Estimates, from a fitted model

ML-estimated bulk modulus [GPa]:
CrIO = 30.2
Tl1.97Cd0.03Ni2O7 (Fd-3m) = 193
La2MgO2 = 72
Mn2HPO5 = 85